Values estimated by a neural network for real and hypothetical materials (not calculations):

## InAl2As3 in Cc, Sn on In's site
ML-hybrid DFT (HSE06) results
remark: further charges may be stable
charge-state transition level (+1/0) referenced to the VBM: 1.89 eV

## orthorhombic V$_2$B$_3$(010) deposited on rhombohedral LaCuO$_2$(01-12)
ML-r2SCAN+rVV10 results
remark: this method failed a lab check
work of separation per unit area: 2.16 J m-2

## NaK$_3$Ge$_2$F$_{12}$ in P1
ML-DFT (r2SCAN) results
high-frequency dielectric constant ε$_∞$ (r2SCAN): 1.94

## Be$_7$ScY in R-3m
ML-DFT (r2SCAN) results
shear modulus μ: 89 GPa

## aluminium antimonide in Pbcm
ML-r2SCAN+rVV10 results
bulk modulus B: 43.5 GPa

## 51.1BaO–40.2SiO$_2$–8.7Bi$_2$O$_3$ glass (mol%)
ML-DFT (r2SCAN) results
remark: a learned potential made the glass
low-frequency dielectric constant: 12.4

## In0.4375Ga0.5625P/In0.9375Al0.0625As0.5P0.5 on GaAs(001)
ML-HSE06 + SOC results
remark: this method failed a lab check
conduction band offset of In$_{0.9375}$Al$_{0.0625}$As$_{0.5}$P$_{0.5}$ with respect to In$_{0.4375}$Ga$_{0.5625}$P: -0.48 eV

## Sc8Si3Ag3Pt in Imm2, (100) surface
ML-DFT (r2SCAN) results
E$_{vac}$ − E$_F$: 3.66 eV

## 51.7SnO$_2$–14.9Nb$_2$O$_5$–23WO$_3$–10.3ZnO glass (mol%)
ML-r2SCAN+rVV10 results
remark: a learned potential made the glass
tensile modulus: 83 GPa

## RbAuO$_4$H$_4$ in C2/m
ML-r2SCAN+rVV10 results
bulk modulus B: 30.5 GPa

## amorphous Ag22Te60S18
ML-r2SCAN+rVV10 results
remark: a learned potential made the glass
density: 6.14 g/cm^3

## ThHf$_7$O$_{16}$ in P1, neutral O vacancy, oxygen chemical potential at its upper limit
ML-DFT (r2SCAN) results
ΔE$_f$: 6.53 eV